monoclinic ScNbO₄ (010) covered by hexagonal InGaO₃ (101̄2) by ML-r2SCAN+rVV10 with HSE06 band edges -> valence offset (film less substrate) -0.16 eV
orthorhombic Ag₃PS₄ (110) covered by bct In (101) by ML-r2SCAN+rVV10 with HSE06 band edges (remark: this method failed a lab check) -> electron barrier 1.03 eV
Cs4Ti2S11 (space group Imm2) by ML-r2SCAN+rVV10 -> mean electron mass 3.8 electron masses
amorphous Hf78N14Al8 oxide by ML-r2SCAN+rVV10 (remark: a learned potential made the glass) -> Young's modulus 146 GPa